Output of a DFT surrogate (not first-principles results)

Formula, Method, Remark, Result
P42/nmc ZrO2(001) on P-3m1 Nd2O3(0001), ML-r2SCAN+rVV10 with HSE06 band edges, 4f levels left out, valence-band edge of ZrO2 above that of Nd2O3 -0.98 eV
P6_3mc PbI2 (0001)/Fm-3m BaF2 (110) heterostructure, ML-r2SCAN+rVV10 with HSE06 band edges, -, valence-band edge of PbI2 above that of BaF2 1.92 eV
Fm-3m CaS (100)/Pmna PdP2O6 (010) heterostructure, ML-r2SCAN+rVV10 with HSE06 band edges, -, valence-band edge of CaS above that of PdP2O6 2.04 eV
Pnma LaAsTe (100)/P6_3/mmc WSe2 (0001) heterostructure, ML-r2SCAN+rVV10 with HSE06 band edges, -, valence-band edge of LaAsTe above that of WSe2 1.17 eV
R-3m CuInO2(01-12) on Ibam Ba2ZnSb2(011), ML-r2SCAN+rVV10 with HSE06 band edges, -, valence-band edge of CuInO2 above that of Ba2ZnSb2 -1.54 eV
I-4 ZnIn2Se4 (100)/P6_3/mmc WSe2 (0001) heterostructure, ML-r2SCAN+rVV10 with HSE06 band edges, -, valence-band edge of ZnIn2Se4 above that of WSe2 -1.68 eV
Fm-3m BaF2 (110)/P-3m1 SrMg2N2 (10-11) heterostructure, ML-r2SCAN+rVV10 with HSE06 band edges, -, valence-band edge of BaF2 above that of SrMg2N2 -5.77 eV
Pnma YCuS2(100) on P21/c Bi2O3(10-1), ML-r2SCAN+rVV10 with HSE06 band edges, -, valence-band edge of YCuS2 above that of Bi2O3 1.07 eV
"Fd-3m Si(110) on Pn-3m SiC2N4(100), fit 2", ML-r2SCAN+rVV10 with HSE06 band edges, -, valence-band edge of Si above that of SiC2N4 2.06 eV
R-3m BaTiF6(01-12) on R-3m Sr2NBr(10-14), ML-r2SCAN+rVV10 with HSE06 band edges, -, valence-band edge of BaTiF6 above that of Sr2NBr -5.65 eV
I-42d CaGeN2(001) on P2/c InNbO4(110), ML-r2SCAN+rVV10 with HSE06 band edges, -, valence-band edge of CaGeN2 above that of InNbO4 2.21 eV
Fm-3m SrCl2 (111)/P2_1/c Ca3WO6 (010) heterostructure, ML-r2SCAN+rVV10 with HSE06 band edges, -, valence-band edge of SrCl2 above that of Ca3WO6 -0.24 eV
R-3m YOF (0001)/R-3m LaSb5O12 (10-14) heterostructure, ML-r2SCAN+rVV10 with HSE06 band edges, -, valence-band edge of YOF above that of LaSb5O12 0.18 eV
Fm-3m ZrO2 (110)/Cmc2_1 Rb2S3 (100) heterostructure, ML-r2SCAN+rVV10 with HSE06 band edges, -, valence-band edge of ZrO2 above that of Rb2S3 -2.21 eV
Pna2_1 BeSiN2 (010)/C2/m HgCdO2 (11-1) heterostructure, ML-r2SCAN+rVV10 with HSE06 band edges, -, valence-band edge of BeSiN2 above that of HgCdO2 -0.02 eV
F-43m ZnTe (100)/P4_2/mnm MnF2 (110) heterostructure, ML-r2SCAN+rVV10 with HSE06 band edges, -, valence-band edge of ZnTe above that of MnF2 2.15 eV
"R3c BiAlO3 (11-20)/P4_2/mnm SnO2 (100) heterostructure, lattice match 2", ML-r2SCAN+rVV10 with HSE06 band edges, -, valence-band edge of BiAlO3 above that of SnO2 0.56 eV
Cmc21 Ag2GeS3(010) on P63/mmc InGaO3(0001), ML-r2SCAN+rVV10 with HSE06 band edges, -, valence-band edge of Ag2GeS3 above that of InGaO3 2.50 eV
"Pnma LaFeO3 (110)/P6_3/mmc BN (0001) heterostructure, lattice match 2", ML-r2SCAN+rVV10 with HSE06 band edges, -, valence-band edge of LaFeO3 above that of BN 0.29 eV
"I-42d CuAlSe2 (101)/F-43m AlAs (110) heterostructure, lattice match 2", ML-r2SCAN+rVV10 with HSE06 band edges, -, valence-band edge of CuAlSe2 above that of AlAs -0.11 eV
Ibam Ba2ZnBi2 (010)/Fm-3m GeTe (100) heterostructure, ML-r2SCAN+rVV10 with HSE06 band edges, -, valence-band edge of Ba2ZnBi2 above that of GeTe 0.31 eV
R-3m NaTmS2 (10-14)/F-43m BN (110) heterostructure, ML-r2SCAN+rVV10 with HSE06 band edges, 4f levels left out, valence-band edge of NaTmS2 above that of BN 1.36 eV
P-4m2 HgCdTe2 (100) [zincblende (110)]/I4_1/amd ThSiO4 (100) heterostructure, ML-r2SCAN+rVV10 with HSE06 band edges, -, valence-band edge of HgCdTe2 above that of ThSiO4 3.34 eV
"Pc Ag2ZnSiO4 (010)/P4_2/nmc ZrO2 (100) heterostructure, lattice match 3", ML-r2SCAN+rVV10 with HSE06 band edges, -, valence-band edge of Ag2ZnSiO4 above that of ZrO2 0.78 eV